{"compound": "ordered Mg0.125Hg0.5Zn0.375S", "space_group": "P-4, no. 81", "system": "at 300 K", "method": "ML-r²SCAN", "isotopically pure lattice thermal conductivity [W/(m K)]": 0.99}
{"compound": "Hf4PTe3", "space_group": "R3, no. 146", "method": "ML-r²SCAN", "bulk modulus [GPa]": 100}
{"compound": "HfTiAl2Cd3", "space_group": "P63/mmc, no. 194", "method": "ML-r²SCAN+rVV10", "bulk modulus [GPa]": 99}
{"compound": "C8H16N2O6S", "space_group": "C2/c, no. 15", "system": "(100)-oriented surface, from the bulk band edges", "method": "ML-HSE", "ionization energy [eV]": 6.43}
{"compound": "Zn0.25Cd0.75Se/In0.6875Al0.25Ga0.0625As0.9375P0.0625 on InP(001)", "method": "ML-HSE06 with spin–orbit coupling", "remark": "this method failed a lab check", "hole barrier from the first layer into the second [eV]": -0.66}
{"compound": "monolayer BiOBr on PtTe", "method": "ML-r²SCAN+rVV10 with HSE06 band edges", "remark": "this method failed a lab check", "electron barrier [eV]": -0.04}
{"compound": "WO3(001) (P4/nmm)/YN(100) (Fm-3m)", "method": "ML-r²SCAN+rVV10 with HSE06 band edges", "valence offset (film less substrate) [eV]": -1.96}
{"compound": "CuScO2(11-20) (P63/mmc) contacted by Tm(10-10) (P63/mmc), coincidence cell 2", "method": "ML-r²SCAN+rVV10 with HSE06 band edges", "remark": "this method failed a lab check; 4f levels left out", "electron barrier [eV]": 1.18}
{"compound": "SiO2(10-10) (P3221)/Si3Ge(112) (P-4m2) [diamond structure (110)]", "method": "ML-r²SCAN+rVV10 with HSE06 band edges", "valence offset (film less substrate) [eV]": -4.29}
{"compound": "In0.3125Ga0.6875Sb/InAs on In0.125Al0.875Sb(001)", "method": "ML-HSE06 with spin–orbit coupling", "remark": "this method failed a lab check", "hole barrier from the first layer into the second [eV]": 0.51}
{"compound": "SrAu2(SO4)4", "space_group": "C2/m, no. 12", "system": "(100)-oriented surface, from the bulk band edges", "method": "ML-HSE", "ionization energy [eV]": 9.78}
{"compound": "Mg6Ti5Ga2N5", "space_group": "C2, no. 5", "system": "(210)-oriented surface", "method": "ML-r²SCAN", "work function [eV]": 3.52}